Machine-learning estimates for real and hypothetical materials (not simulated directly):

ML-r2SCAN+U gives a neutral vacancy on the O sublattice in CaVZnO5 [Pm, No. 6] (O-rich) a formation energy E_f of 0.0 eV.
ML-r2SCAN+rVV10 gives non-crystalline silver-antimony-tellurium-sulfur (5 at.% Ag, 28 at.% Sb, 19 at.% Te and 48 at.% S) (remark: a learned potential made the glass) a formation energy of -0.1 eV/atom.
ML-HSE06 + SOC gives the junction between Ga0.4375In0.5625As and In0.6875Al0.0625Ga0.25As on InP(001) (remark: this method failed a lab check) a VBO (In0.5625Ga0.4375As relative to In0.6875Al0.0625Ga0.25As) of 0.0 eV.
ML-r2SCAN+rVV10 gives non-crystalline germanium-silicon-tellurium-sulfur (15 at.% Ge, 14 at.% Si, 57 at.% Te and 14 at.% S) (remark: a learned potential made the glass) a formation energy of -0.1 eV/atom.
ML-r2SCAN+rVV10 gives C5H2AgN5 [Pna2_1, No. 33] an estimated energy band gap of 2.7 eV.
ML-r²SCAN predicts that Pu4PSe5 [C2/m, No. 12] has a bulk modulus of 54 GPa.
ML-r²SCAN gives InAsTe3 [Cmc2_1, No. 36] a bulk modulus of 21 GPa.
ML-r2SCAN+rVV10 with HSE06 band edges gives the MnO(100)/Ca4Al6O13(100) heterojunction a VBO (MnO relative to Ca4Al6O13) of 2.3 eV.